## ordered Hf0.5Zr0.5Ru (#225)
ML-DFT (r2SCAN) results
shear modulus: 98 GPa

## Y4Sc2Zn2TcPd3 (#225)
ML-r2SCAN+rVV10 results
shear modulus: 33.5 GPa

## V2FeP2 (#127)
ML-DFT (PBEsol) results
shear modulus: 125 GPa

## Ba2ScGeS5 (Cmc21)
ML-r2SCAN+rVV10 results
shear modulus: 25.4 GPa

## Ba6Li5Ta2Nb9O36 (I-4m2)
ML-DFT (r2SCAN) results
shear modulus: 65 GPa

## PbSi(VO4)2 (#14)
ML-r2SCAN+rVV10 results
shear modulus: 35.3 GPa

## Tb4CuS3 (R-3m)
ML-r2SCAN+rVV10 results
shear modulus: 44.4 GPa

## Nd5AsSe5 (#12)
ML-DFT (r2SCAN) results
shear modulus: 37.5 GPa

## NaSrP3O9 (#51)
ML-DFT (r2SCAN) results
shear modulus: 28.0 GPa

## La3TaV2C6 (#160)
ML-DFT (r2SCAN) results
shear modulus: 80 GPa

## Li2SrCr2Se5 (#1)
ML-DFT (r2SCAN) results
shear modulus: 27.9 GPa

## Al2VGa2CoRh (#123)
ML-DFT (r2SCAN) results
shear modulus: 86 GPa

## LaY3Te2P8Pd6 (#1)
ML-DFT (r2SCAN) results
shear modulus: 39.1 GPa

## SeTlY (#71)
ML-r2SCAN+rVV10 results
shear modulus: 24.8 GPa

## LiZr3N4 (#139)
ML-DFT (r2SCAN) results
shear modulus: 168 GPa

## TiNbSnB3 (#187)
ML-DFT (r2SCAN) results
shear modulus: 109 GPa

## Hf2CuAl9 (#123)
ML-DFT (r2SCAN) results
shear modulus: 60 GPa

## CaAl2O(BO3)2 (P63/m)
ML-r2SCAN+rVV10 results
shear modulus: 44.8 GPa

## Zr3SbAsN2 (P-3m1)
ML-DFT (r2SCAN) results
shear modulus: 48.3 GPa

## Ca3TiIn3Si2AgPo (#189)
ML-DFT (r2SCAN) results
shear modulus: 34.6 GPa

## V4CuO4 (#71)
ML-DFT (PBEsol) results
shear modulus: 99 GPa

## DyMg3ScCd4Se10 (#15)
ML-DFT (r2SCAN) results
shear modulus: 28.0 GPa

## Hf3NiBi5AsPd4 (P-1)
ML-DFT (r2SCAN) results
shear modulus: 32.3 GPa

## Mn3NiSi4 (#146)
ML-DFT (r2SCAN) results
shear modulus: 108 GPa